PbZr$_{2}$F$_{11}$ (Ibam)
functional: ML-r²SCAN
estimated band gap E$_{g}$: 0.1 eV

SrIrIn$_{2}$(100) surface (Cmcm)
functional: ML-r²SCAN
work function Φ: 3.7 eV

Ba$_{2}$AgAs(01$\bar{1}$5) surface (R$\bar{3}$m), from the bulk band edges
functional: ML-HSE06
ionization potential: 3.2 eV

YSe deposited on β-Ga$_{2}$O$_{3}$(100)
functional: ML-r²SCAN with HSE06 band edges
remark: this method failed a lab check
electron injection barrier: 0.2 eV

As(0001)–1L-SnS$_{2}$ interface
functional: ML-r²SCAN+rVV10 with HSE06 band edges
remark: this method failed a lab check
electron injection barrier: 0.2 eV

Sr$_{2}$Zr$_{4}$Zn$_{3}$In (Cm)
functional: ML-r²SCAN
estimated band gap E$_{g}$: 0.0 eV

amorphous Ti$_{0.84}$Pb$_{0.16}$O$_{x}$
functional: ML-r²SCAN+rVV10
remark: a learned potential made the glass
ΔE$_{f}$: -3.1 eV/atom

Ba$_{3}$Ca(10$\bar{1}$) surface (P2/m)
functional: ML-r²SCAN
work function Φ: 2.4 eV